Every entry in this file is a machine-learned estimate of what the listed functional would return, not a calculated or measured result. Some random noise has been added.

When the Ti_i defect and a single H atom replacing Ge side by side in Ge (Fd-3m) is treated with surrogate HSE06, the neutral-pair binding energy (positive when the pair is more stable than its separate neutral parts) is 3.00 eV.
Checked the surrogate HSE06 pair binding energy (neutral charge states, negative if unbound) for an interstitial Al atom and the Li_i defect on neighbouring sites in SiGe, ordered as zinc blende (the real alloy is random) and got about 0.97 eV.
The short answer is that the surrogate HSE06 stepwise interstitial binding energy for a vacancy decorated with three Sb on adjacent substitutional sites in Si with interstitial Cl attached (remark: all defects neutral) is 2.41 eV.
Method: surrogate HSE06; property: pairwise binding energy; structure: H at a site normally held by Ge in the first coordination shell of Na on a host lattice site in Ge (remark: all defects neutral); value: 2.1 eV.
Next is the Y-on-Si substitution adjacent to one H atom in an interstitial position in SiGe (F-43m), where surrogate HSE06 puts the pair dissociation energy (energy needed to split the neutral pair into isolated neutral defects) at 2.32 eV.
